Values estimated by a neural network (not first-principles results):

Crystal; Symmetry; System; Functional; Remark; Result
Ca2 Mg1 N2; C2/m; (10-1) slab; ML-DFT (r2SCAN); -; surface formation energy 0.85 J/m^2
amorphous Si68Y26Ca6 oxide; -; -; ML-DFT (r2SCAN); a learned potential made the glass; static relative permittivity 7.6
LiZr2Te4; P2/m; (10-2) surface; ML-DFT (PBEsol); -; surface formation energy 0.31 J/m^2
Cd1 Pb3 S8 W1; R-3c; -; ML-r2SCAN+rVV10; without LO-TO splitting; highest-frequency Γ mode without LO–TO splitting 380 1/cm
bilayer VLaS3; -; -; ML-r2SCAN+rVV10; this method failed a lab check; separation energy per unit area 0.361 J/m^2
CuAlS2(110)/CsGeI3(11-20) heterojunction; -; -; ML-r2SCAN+rVV10 with HSE06 band edges; -; ΔEv (CuAlS2 relative to CsGeI3) -0.50 eV
Ag10 Se20 Tb3 Tm5 Y2; C2; Zn on the Tm site (Zn_Tm); ML-hybrid DFT (HSE06); "further charges may be stable; 4f levels left out"; (0/-) level relative to the valence band maximum 0.00 eV
amorphous SiAlON (31.8 at.% Si, 2.8 at.% Al, 60.9 at.% O and 4.6 at.% N); -; -; an ML model of a learned potential; -; specific mass 2.29 g/cm³
O3 Pd1 Se1; C2/m; H interstitial (H_i); ML-DD-RSH-CAM; further charges may be stable; (+/0) level relative to the valence band maximum 2.39 eV
C8H8O4Zn; P-1; -; ML-DFT (r2SCAN); without LO-TO splitting; highest-frequency Γ mode without LO–TO splitting 3375 1/cm
Fe1 Se2; Pnnm; O on the Se site (O_Se), defect formation energy minimized over growth conditions; ML-r2SCAN with HSE06 band edges; further charges may be stable; defect formation energy at mid-gap 2.89 eV
Al12 Ba3 S20; Pmn2_1; vacant Al site (Va_Al); ML-hybrid DFT (HSE06); further charges may be stable; (0/-) level relative to the valence band maximum 1.07 eV
Ni5 O9 Sr2; P-1; -; ML-DFT (r2SCAN); without LO-TO splitting; highest-frequency Γ mode without LO–TO splitting 661 1/cm
Ni3Si/AlGaN2(0001) contact; -; -; ML-r2SCAN with HSE06 band edges; this method failed a lab check; n-type Schottky barrier 2.19 eV
NiSi2(110)/SnO monolayer; -; -; ML-r2SCAN+rVV10 with HSE06 band edges; this method failed a lab check; n-type Schottky barrier 1.51 eV
Al1 La2 Te6 Y1; Cmc2_1; -; ML-r2SCAN+rVV10; -; formation energy from the elements -1.46 eV per atom
MgCd3TeS3; P3m1; -; ML-r2SCAN+rVV10; -; estimated E_gap 0.63 eV
amorphous Ta2O5–ZnO–HfO2 (44.9 mol% Ta2O5, 42 mol% ZnO, 13 mol% HfO2); -; -; ML-r2SCAN+rVV10; a learned potential made the glass; gravimetric density 7.58 g/cm³
Hf1 Li2 S1 Se2; Immm; (123) slab; ML-DFT (r2SCAN); -; E_vac − E_VBM 5.63 eV
Ge5 Ru1; Cmcm; -; ML-DFT (r2SCAN); -; incompressibility 101 GPa
Br6 Ga1 Na1 Pb2; R3; -; ML-hybrid DFT (HSE06); -; estimated E_gap 3.24 eV
amorphous B82Si18 at 2.494 g/cm³; -; -; ML-r2SCAN+rVV10; a learned potential made the glass; ΔEf 0.26 eV per atom
Bi1 Sc1 Zr2; I-4; -; ML-DFT (r2SCAN); -; incompressibility 83 GPa
K2V2(S2)3; C2/m; -; ML-HSEsol; -; formation energy from the elements -1.08 eV per atom
HfC on CdTe(110); -; -; ML-DFT (r2SCAN); -; energy per unit interface area 1.04 J/m^2
LiSi2BC3O12; R-3; -; ML-DFT (r2SCAN); -; me* 1.40 m_e
S2 Si1; P2_1/c; Cl on the S site (Cl_S); ML-r2SCAN+rVV10 with HSE06 band edges; further charges may be stable; (+/0) level relative to the valence band maximum 2.47 eV
amorphous Se-S-Ge-As (24 at.% S, 22 at.% Ge and 20 at.% As, balance Se); -; -; ML-hybrid DFT (HSE06); a learned potential made the glass; estimated electronic band gap ignoring tail states 2.37 eV
WS2 monolayer with an a-Sn0.9Hf0.1O2 overlayer; -; -; ML-r2SCAN with hybrid band edges; "a learned potential made the glass; this method failed a lab check"; ΔEc (Sn0.9Hf0.1O2 relative to WS2) -1.58 eV
amorphous Se-Ga-Si (29 at.% Ga and 11 at.% Si, balance Se); -; -; ML-r2SCAN+D3; a learned potential made the glass; estimated electronic band gap ignoring tail states 2.06 eV
amorphous B0.62N0.38:H (21 at.% H, mass density 2.671 g cm⁻³); -; -; ML-r2SCAN+rVV10; a learned potential made the glass; Young's modulus 417 GPa
Ag6 Bi12 O7 Se14; Pm; -; ML-DD-r2SCANH; -; estimated E_gap 1.01 eV